# Predictions of a model fitted to DFT for possibly hypothetical materials

Crystal, Functional, Remark, Predicted Tauc gap [eV]
In₆Sb₉Te₆₄S₂₁ glass, ML-r²SCAN with HSE06's shift, a learned potential made the glass; this method failed a lab check, 0.6
Sn₃₆W₃₃Te₃₁ glass, ML-r²SCAN with HSE06's shift, a learned potential made the glass; this method failed a lab check, 1.2
amorphous B41Hf26Zr24Ba9 oxide, ML-r²SCAN with HSE06's shift, a learned potential made the glass; this method failed a lab check, 5.6
amorphous Sc54La37Al9 oxide, ML-r²SCAN with HSE06's shift, a learned potential made the glass; this method failed a lab check, 5.4
Zr₀.₃₉Ti₀.₃₂Ba₀.₂₉O₁.₀₀₂N₀.₄₇₂ glass, ML-r²SCAN with HSE06's shift, a learned potential made the glass; this method failed a lab check, 3.4
amorphous Bi51Co49 oxide, ML-r²SCAN with HSE06's shift, a learned potential made the glass; this method failed a lab check, 3.3
amorphous Mg53Si47 oxynitride with 16% N, ML-r²SCAN with HSE06's shift, a learned potential made the glass; this method failed a lab check, 5.2
In₄₂Ge₅₈ glass, ML-r²SCAN with HSE06's shift, a learned potential made the glass; this method failed a lab check, 0.3
amorphous Bi73La16Hf11 oxide, ML-r²SCAN with HSE06's shift, a learned potential made the glass; this method failed a lab check, 3.1
amorphous Sb17Ga13Te70, ML-r²SCAN with HSE06's shift, a learned potential made the glass; this method failed a lab check, 0.7
Zr₀.₉₁Al₀.₀₉O₀.₄₆₇N₀.₉₉₂ glass, ML-r²SCAN with HSE06's shift, a learned potential made the glass; this method failed a lab check, 2.8
In₂₂Al₂₀Se₅₈ glass, ML-r²SCAN with HSE06's shift, a learned potential made the glass; this method failed a lab check, 1.7
51.7HfO₂·36CaO·12.4Al₂O₃ glass, ML-r²SCAN with HSE06's shift, a learned potential made the glass; this method failed a lab check, 5.7
Al₂₂Ge₃₉Sb₁₇Se₂₂ glass, ML-r²SCAN with HSE06's shift, a learned potential made the glass; this method failed a lab check, 0.9
amorphous Si53B36Al11 oxide, ML-r²SCAN with HSE06's shift, a learned potential made the glass; this method failed a lab check, 7.7
amorphous Ni57Ga30Sr13 oxide, ML-r²SCAN with HSE06's shift, a learned potential made the glass; this method failed a lab check, 3.7
56.2B₂O₃·35.9HfO₂·7.8SrO glass, ML-r²SCAN with HSE06's shift, a learned potential made the glass; this method failed a lab check, 6.4
amorphous Si33Al32Y27Ba8 oxide, ML-r²SCAN with HSE06's shift, a learned potential made the glass; this method failed a lab check, 6.2
Al₀.₄₅Y₀.₃₇Si₀.₁₈O₀.₈₈N₀.₄₇₄ glass, ML-r²SCAN with HSE06's shift, a learned potential made the glass; this method failed a lab check, 4.4
90.7SiO₂·9.3Ta₂O₅ glass, ML-r²SCAN with HSE06's shift, a learned potential made the glass; this method failed a lab check, 5.6
amorphous Si61Ca26Ti13 oxide, ML-r²SCAN with HSE06's shift, a learned potential made the glass; this method failed a lab check, 4.6
79SiO₂·21BaO glass, ML-r²SCAN with HSE06's shift, a learned potential made the glass; this method failed a lab check, 6.4
amorphous Si74La21Fe5 oxide, ML-r²SCAN with HSE06's shift, a learned potential made the glass; this method failed a lab check, 5.9
76.5ZrO₂·14.8Ta₂O₅·8.6Al₂O₃ glass, ML-r²SCAN with HSE06's shift, a learned potential made the glass; this method failed a lab check, 4.9
Si₃₈Se₄₃S₁₉ glass, ML-r²SCAN with HSE06's shift, a learned potential made the glass; this method failed a lab check, 2.6
73.4SrO·26.6Ta₂O₅ glass, ML-r²SCAN with HSE06's shift, a learned potential made the glass; this method failed a lab check, 5.2
74.2SiO₂·15.7B₂O₃·10.1Al₂O₃ glass, ML-r²SCAN with HSE06's shift, a learned potential made the glass; this method failed a lab check, 7.4
Ge₁₆Te₇₄Se₁₀ glass, ML-r²SCAN with HSE06's shift, a learned potential made the glass; this method failed a lab check, 0.7
amorphous Sn74Ga13Mg8W5 oxide, ML-r²SCAN with HSE06's shift, a learned potential made the glass; this method failed a lab check, 2.7
Ge₂₄Te₃₉S₃₇ glass, ML-r²SCAN with HSE06's shift, a learned potential made the glass; this method failed a lab check, 0.9
Si₀.₈₈Ca₀.₁₂O₀.₅₁₃N₀.₉₁₂ glass, ML-r²SCAN with HSE06's shift, a learned potential made the glass; this method failed a lab check, 4.9
68.4ZnO·31.6Y₂O₃ glass, ML-r²SCAN with HSE06's shift, a learned potential made the glass; this method failed a lab check, 3.6